{"formula": "lanthanum gallium silicide LaGa3Si2", "sg": "P6/mmm, no. 191", "case": "(20-21) facet", "xc": "ML-r²SCAN", "workfunction [eV]": 3.90}